P4_2/nmc HgI2(001) on a P2/c ScNbO4(010) substrate; ML-r²SCAN+rVV10 with HSE06 band edges; electron barrier from ScNbO4 into HgI2 -1.9 eV
intermetallic AlV3Co10Mo2 (C222_1); ML-r2SCAN; Im ε_inter at ħω = 1.25 eV 50
intermetallic TiV6Sn (Pm-3); ML-r2SCAN; magnetic moment 0.00 μ_B/atom
YZr5C5 (yttrium zirconium carbide) (Imm2); ML-r2SCAN; A^U 0.04